A fitted model's guesses for known or invented materials.

Within ML-r2SCAN, LiZr3BP4O22 in P-1, #2 is found to have an elastic stiffness C33 of 73 GPa.
Within ML-r2SCAN, magnesium indium telluride (Mg2In3Te2) in P-1, #2 is found to have an elastic stiffness C33 of 52 GPa.